Estimated by a model fitted to DFT

## Pm-3m SrMnO3(100) on Fm-3m LiF(100)
ML-estimated r²SCAN+rVV10 results
W_sep: 1.1 J/m2

## Fe(110) on CaSnO3(001) (orthorhombic perovskite structure)
ML-estimated r²SCAN+rVV10 results
remark: this method failed a lab check: a work of adhesion's change between two substrates
W_sep: 2.44 J/m2

## Pnma MoO3(100) on P4/nmm BaZrN2(001)
ML-estimated r²SCAN+rVV10 results
W_sep: 1.17 J/m2

## Y3TaO7(110) [C2221]/Sb2Te3(0001) [R-3m]
ML-estimated r²SCAN+rVV10 results
W_sep: 0.37 J/m2

## Ag(110) [Fm-3m]/Ba2MgWO6(100) [Fm-3m]
ML-estimated r²SCAN+rVV10 results
remark: this method failed a lab check: work of separation
W_sep: 0.99 J/m2

## YB2(10-11) [P6/mmm]/ScGe(001) [Cmcm]
ML-estimated r²SCAN+rVV10 results
W_sep: 1.9 J/m2

## Pm-3m MgAu(100) on P21/c TaON(11-1)
ML-estimated r²SCAN+rVV10 results
remark: this method failed a lab check: work of separation
W_sep: 1.85 J/m2

## Cmcm CaSO4(010) on Pmn21 AgCd2GaS4(100)
ML-estimated r²SCAN+rVV10 results
W_sep: 0.54 J/m2

## Pm-3m CuAu3(110) on I4/mmm In(101)
ML-estimated r²SCAN+rVV10 results
W_sep: 2.18 J/m2

## Fd-3m HfW2(110) on Pnma Ni2Si(100)
ML-estimated r²SCAN+rVV10 results
W_sep: 5.25 J/m2

## Cu(100) [Fm-3m]/Ta3AlC2(0001) [P63/mmc]
ML-estimated r²SCAN+rVV10 results
W_sep: 4.2 J/m2

## NdPt2(110) [Fd-3m]/GdAlO3(001) [Pnma]
ML-estimated r²SCAN+rVV10 results
remark: this method failed a lab check: work of separation
W_sep: 2.15 J/m2

## Ti3AlN(111) [Pm-3m]/CuInO2(01-12) [R-3m]
ML-estimated r²SCAN+rVV10 results
remark: this method failed a lab check: work of separation
W_sep: 3.24 J/m2

## MnGa(001) [P4/mmm]/Cr3C(001) [Pnma]
ML-estimated r²SCAN+rVV10 results
W_sep: 5.01 J/m2

## Sr3BiN(110) [Pm-3m]/CuBSe2(101) [I-42d]
ML-estimated r²SCAN+rVV10 results
W_sep: 1.48 J/m2

## ThN(100) [Fm-3m]/Rb2SnCl6(111) [Fm-3m]
ML-estimated r²SCAN+rVV10 results
remark: this method failed a lab check: work of separation
W_sep: 2.03 J/m2